Properties predicted by machine learning for real and hypothetical materials.

ML-HSE06 + spin-orbit coupling run on GaAs–Al₀.₉₃₇₅In₀.₀₆₂₅P heterointerface, coherently strained to (110)-oriented In₀.₈₁₂₅Ga₀.₁₈₇₅P finished: predicted E_g(In₀.₀₆₂₅Al₀.₉₃₇₅P) = 1.83 eV
ML-HSE06 + spin-orbit coupling run on Al₀.₉₃₇₅Ga₀.₀₆₂₅As₀.₃₁₂₅P₀.₆₈₇₅–GaP₀.₆₂₅As₀.₃₇₅ heterointerface, coherently strained to (001)-oriented GaAs finished: predicted E_g(GaAs₀.₃₇₅P₀.₆₂₅) = 1.69 eV
ML-HSE06 + spin-orbit coupling run on InP–Al₀.₆₈₇₅In₀.₃₁₂₅As heterointerface, coherently strained to (001)-oriented GaAs₀.₃₇₅Sb₀.₆₂₅ finished: predicted E_g(In₀.₃₁₂₅Al₀.₆₈₇₅As) = 1.58 eV
ML-HSE06 + spin-orbit coupling run on ZnSe–InP heterointerface, coherently strained to (110)-oriented MgS₀.₉₃₇₅Te₀.₀₆₂₅ finished: predicted E_g(InP) = 1.45 eV
ML-HSE06 + spin-orbit coupling run on Ge–Al₀.₇₅In₀.₂₅Sb heterointerface, coherently strained to (001)-oriented In₀.₁₈₇₅Al₀.₈₁₂₅As finished: predicted E_g(In₀.₂₅Al₀.₇₅Sb) = 0.70 eV
ML-HSE06 + spin-orbit coupling run on In0.625Ga0.375Sb/In0.0625Ga0.9375Sb on AlSb(110) finished: predicted E_g(In₀.₀₆₂₅Ga₀.₉₃₇₅Sb) = 0.380 eV
ML-HSE06 + spin-orbit coupling run on In0.8125Al0.1875As0.625Sb0.375/In0.25Al0.75Sb on GaSb(001) finished: predicted E_g(In₀.₂₅Al₀.₇₅Sb) = 1.26 eV
ML-HSE06 + spin-orbit coupling run on In₀.₆₂₅Ga₀.₃₇₅As₀.₆₈₇₅P₀.₃₁₂₅–Cd₀.₁₈₇₅Zn₀.₈₁₂₅Te heterointerface, coherently strained to (110)-oriented InAs finished: predicted E_g(Zn₀.₈₁₂₅Cd₀.₁₈₇₅Te) = 1.78 eV
ML-HSE06 + spin-orbit coupling run on AlP0.75Sb0.25/AlAs0.5625P0.4375 on GaAs(001) finished: predicted E_g(AlAs₀.₅₆₂₅P₀.₄₃₇₅) = 1.92 eV
ML-HSE06 + spin-orbit coupling run on In₀.₆₈₇₅Al₀.₀₆₂₅Ga₀.₂₅As–Ga₀.₇₅In₀.₂₅As heterointerface, coherently strained to (001)-oriented InP finished: predicted E_g(In₀.₂₅Ga₀.₇₅As) = 0.603 eV
ML-HSE06 + spin-orbit coupling run on Ga₀.₈₁₂₅Al₀.₁₈₇₅N–Al₀.₆₈₇₅In₀.₃₁₂₅N heterointerface, coherently strained to (0001)-oriented In₀.₂₅Ga₀.₇₅N finished: predicted E_g(In₀.₃₁₂₅Al₀.₆₈₇₅N) = 3.04 eV
ML-HSE06 + spin-orbit coupling run on In₀.₁₂₅Al₀.₆₂₅Ga₀.₂₅As–GaP₀.₅₆₂₅As₀.₄₃₇₅ heterointerface, coherently strained to (001)-oriented AlAs₀.₉₃₇₅Sb₀.₀₆₂₅ finished: predicted E_g(GaAs₀.₄₃₇₅P₀.₅₆₂₅) = 1.57 eV
ML-HSE06 + spin-orbit coupling run on GaAs0.875P0.125/MgS on ZnSe(001) finished: predicted E_g(MgS) = 4.61 eV
ML-HSE06 + spin-orbit coupling run on InP/Si0.1875Ge0.8125 on InP(110) finished: predicted E_g(Si₀.₁₈₇₅Ge₀.₈₁₂₅) = 0.293 eV
ML-HSE06 + spin-orbit coupling run on Cd₀.₆₈₇₅Zn₀.₃₁₂₅Se–In₀.₁₂₅Al₀.₃₁₂₅Ga₀.₅₆₂₅As₀.₈₇₅Sb₀.₁₂₅ heterointerface, coherently strained to (001)-oriented GaAs finished: predicted E_g(In₀.₁₂₅Al₀.₃₁₂₅Ga₀.₅₆₂₅As₀.₈₇₅Sb₀.₁₂₅) = 1.36 eV
ML-HSE06 + spin-orbit coupling run on GaSb₀.₆₂₅As₀.₃₇₅–AlAs heterointerface, coherently strained to (001)-oriented InP finished: predicted E_g(AlAs) = 1.66 eV
ML-HSE06 + spin-orbit coupling run on AlSb–Ga₀.₅₆₂₅Al₀.₄₃₇₅Sb heterointerface, coherently strained to (001)-oriented InAs₀.₆₈₇₅P₀.₃₁₂₅ finished: predicted E_g(Al₀.₄₃₇₅Ga₀.₅₆₂₅Sb) = 1.08 eV
ML-HSE06 + spin-orbit coupling run on In0.375Ga0.625As/Al0.8125Ga0.1875As0.625P0.375 on AlP0.8125Sb0.1875(001) finished: predicted E_g(Al₀.₈₁₂₅Ga₀.₁₈₇₅As₀.₆₂₅P₀.₃₇₅) = 1.99 eV
ML-HSE06 + spin-orbit coupling run on AlSb₀.₂₅As₀.₇₅–Al₀.₉₃₇₅In₀.₀₆₂₅As heterointerface, coherently strained to (001)-oriented GaAs finished: predicted E_g(In₀.₀₆₂₅Al₀.₉₃₇₅As) = 1.93 eV
ML-HSE06 + spin-orbit coupling run on Al₀.₄₃₇₅In₀.₅₆₂₅As–In₀.₈₇₅Al₀.₁₂₅As₀.₅Sb₀.₅ heterointerface, coherently strained to (110)-oriented Ga₀.₂₇₇Al₀.₇₂₃P finished: predicted E_g(In₀.₈₇₅Al₀.₁₂₅As₀.₅Sb₀.₅) = 0.187 eV
ML-HSE06 + spin-orbit coupling run on In₀.₀₆₂₅Al₀.₆₈₇₅Ga₀.₂₅As₀.₁₈₇₅Sb₀.₈₁₂₅–In₀.₁₈₇₅Ga₀.₈₁₂₅As₀.₆₈₇₅Sb₀.₃₁₂₅ heterointerface, coherently strained to (001)-oriented AlAs₀.₈₇₅Sb₀.₁₂₅ finished: predicted E_g(In₀.₁₈₇₅Ga₀.₈₁₂₅As₀.₆₈₇₅Sb₀.₃₁₂₅) = 0.64 eV
ML-HSE06 + spin-orbit coupling run on CdS–In₀.₁₈₇₅Al₀.₃₁₂₅Ga₀.₅As heterointerface, coherently strained to (001)-oriented In₀.₃₇₅Al₀.₆₂₅As finished: predicted E_g(In₀.₁₈₇₅Al₀.₃₁₂₅Ga₀.₅As) = 1.29 eV
ML-HSE06 + spin-orbit coupling run on AlP–Hg₀.₁₂₅Zn₀.₈₇₅S₀.₁₂₅Se₀.₈₇₅ heterointerface, coherently strained to (001)-oriented Cd₀.₄₃₇₅Mg₀.₅₆₂₅S finished: predicted E_g(Hg₀.₁₂₅Zn₀.₈₇₅S₀.₁₂₅Se₀.₈₇₅) = 1.88 eV
ML-HSE06 + spin-orbit coupling run on GaP₀.₉₃₇₅As₀.₀₆₂₅–InP₀.₆₈₇₅As₀.₃₁₂₅ heterointerface, coherently strained to (001)-oriented Al₀.₃₇₅Ga₀.₆₂₅Sb finished: predicted E_g(InAs₀.₃₁₂₅P₀.₆₈₇₅) = 0.68 eV
ML-HSE06 + spin-orbit coupling run on Ge₀.₉₀₆₂₅Si₀.₀₉₃₇₅–InP₀.₈₇₅As₀.₁₂₅ heterointerface, coherently strained to (110)-oriented In₀.₅₆₂₅Ga₀.₄₃₇₅As finished: predicted E_g(InAs₀.₁₂₅P₀.₈₇₅) = 1.24 eV
ML-HSE06 + spin-orbit coupling run on In₀.₂₅Al₀.₇₅As₀.₄₃₇₅Sb₀.₅₆₂₅–Si₀.₂₁₈₇₅Ge₀.₇₁₈₇₅Sn₀.₀₆₂₅ heterointerface, coherently strained to (110)-oriented GaSb finished: predicted E_g(Si₀.₂₁₈₇₅Ge₀.₇₁₈₇₅Sn₀.₀₆₂₅) = 0.129 eV
ML-HSE06 + spin-orbit coupling run on Cd₀.₆₂₅Zn₀.₃₇₅Se–In₀.₂₅Al₀.₆₈₇₅Ga₀.₀₆₂₅As heterointerface, coherently strained to (001)-oriented InP finished: predicted E_g(In₀.₂₅Al₀.₆₈₇₅Ga₀.₀₆₂₅As) = 1.75 eV
ML-HSE06 + spin-orbit coupling run on Ga₀.₈₇₅In₀.₁₂₅As–AlP₀.₁₂₅As₀.₈₇₅ heterointerface, coherently strained to (001)-oriented GaAs finished: predicted E_g(AlAs₀.₈₇₅P₀.₁₂₅) = 1.97 eV
ML-HSE06 + spin-orbit coupling run on AlSb₀.₄₃₇₅As₀.₅₆₂₅–AlSb₀.₈₇₅As₀.₁₂₅ heterointerface, coherently strained to (001)-oriented In₀.₀₆₂₅Al₀.₉₃₇₅Sb finished: predicted E_g(AlAs₀.₁₂₅Sb₀.₈₇₅) = 1.40 eV
ML-HSE06 + spin-orbit coupling run on Ga₀.₃₁₂₅In₀.₆₈₇₅P–Al₀.₅In₀.₅P heterointerface, coherently strained to (001)-oriented GaAs finished: predicted E_g(In₀.₅Al₀.₅P) = 2.21 eV
ML-HSE06 + spin-orbit coupling run on Mg₀.₄₃₇₅Zn₀.₅₆₂₅Te–InP₀.₆₂₅As₀.₃₇₅ heterointerface, coherently strained to (001)-oriented CdTe finished: predicted E_g(InAs₀.₃₇₅P₀.₆₂₅) = 0.276 eV
ML-HSE06 + spin-orbit coupling run on In0.1875Al0.0625Ga0.75As/Al0.5Ga0.5As on In0.5Al0.5As(001) finished: predicted E_g(Al₀.₅Ga₀.₅As) = 1.45 eV